This document contains no calculations or measurements, only machine-learned estimates of what each named method would give. Some random noise has been added.

Question: For the Ru_i defect sitting between the HfN film and the Ge(110) surface (remark: an idealized interface), what is the segregation energy (best interface site versus semiconductor bulk, negative values favour pile-up) in ML-predicted r²SCAN? Answer: about -2.4 eV.
For an extra platinum atom between lattice sites sitting between the Ir film and the Si(111) surface (remark: an idealized interface), ML-predicted r²SCAN gives the segregation energy per dopant atom as -2.4 eV.
In this work, the bulk-to-interface transfer energy (dopant energy at the best interface site minus that in the semiconductor) for nitrogen on the Si sublattice at the interface of Mo₃Ge on Si(110) (remark: an idealized interface) at the ML-predicted r²SCAN level is about -1.40 eV.
In the case of a single phosphorus atom replacing Ge located at the Ge(111)/Ni₂Si boundary (remark: an idealized interface), the best-site segregation energy from ML-predicted r²SCAN is -1.4 eV.
ML-predicted r²SCAN puts the energy of segregation (dopant at the optimal interface site minus dopant in the semiconductor) for the gallium-on-Si substitution in the interfacial region of Nb (bcc)/Si(110) (remark: an idealized interface) at -0.8 eV.
ML-predicted r²SCAN puts the interface segregation energy for an extra lithium atom between lattice sites at the interface that Ge(001) forms with Er₅Si₃ (Mn5Si3 type) (remark: an idealized interface) at about -1.28 eV.
For the indium-on-Si substitution at the interface that Si(111) forms with Ag₃Sb (relaxed from COD 1510041) (remark: an idealized interface), the interface segregation energy at the ML-predicted r²SCAN level of theory is -1.37 eV.
